Output of a DFT surrogate for known or invented materials (not simulated directly):

β-Ga1.75Al0.25O3/β-Ga2O3 heterostructure (substrate: β-AlIn0.25Ga0.75O3(001)); an ML model of a dielectric-dependent hybrid with spin–orbit coupling (remark: this method failed a lab check); ΔE_v (first layer relative to the second layer) 0.0 eV